Li (110)/WB (112) interface by ML-r2SCAN+rVV10 (remark: this method failed a lab check) -> W_sep 2.40 J m⁻²
monoclinic NbTaO4 (P21, monoclinic) by ML-r²SCAN -> shear modulus of elasticity 97 GPa
amorphous SiO2/HfO2 with an oxide layer of 75% Ti and 25% Li by ML-r²SCAN (remark: a learned potential made the glass; this method failed a lab check; the HfO2 is largely crystalline) -> threshold voltage shift -0.415 V
orthorhombic K2BiGeS4 (Pmn21, orthorhombic) by ML-r2SCAN+D4 -> enthalpy of formation -0.87 eV/atom
orthorhombic La2Al2Cs2O7 (Imm2, orthorhombic), (010) slab, from the bulk band edges by ML-r²SCAN -> VBM depth below vacuum 3.02 eV
La4Cu2F (I4/mmm) by ML-HSE -> predicted bandgap energy 0.00 eV
amorphous SiO2/HfO2 with an oxide layer of 50% Ba and 50% V by ML-r²SCAN (remark: a learned potential made the glass; this method failed a lab check; the HfO2 is largely crystalline) -> threshold voltage shift -0.775 V
triclinic CdAg2GeTe3Se (P1, triclinic) by ML-r2SCAN+rVV10 -> enthalpy of formation -0.20 eV/atom
Ga (Im-3m), dilute Fe solute by ML-r²SCAN -> impurity solution energy relative to its pure element 0.22 eV
TaSbO4 (Cmc21) by ML-r²SCAN -> ε(0) 47.6
monoclinic VCeKO5 (C2/c, monoclinic) by ML-r²SCAN -> ε(0) 16.8
non-crystalline Hf0.68Sc0.25La0.07O1.84 by ML-r2SCAN+rVV10 (remark: a learned potential made the glass) -> gravimetric density 8.02 g/cm3
orthorhombic InRhEu (Pnma, orthorhombic), (101) slab by ML-r²SCAN -> energy of adsorption of CO (r²SCAN meta-GGA) -2.09 eV
orthorhombic potassium metazirconate (Cmcm, orthorhombic), (110) slab by ML-r²SCAN -> VBM depth below vacuum 3.72 eV
CuAu (101)/TiO2-terminated SrTiO3 (001) interface by ML-r2SCAN+rVV10 (remark: this method failed a lab check) -> W_sep 1.01 J m⁻²
rhombohedral Sr2NI (0001)/rhombohedral Te4O9 (0001) junction by ML-r2SCAN+rVV10 (remark: this method failed a lab check) -> W_sep 0.16 J m⁻²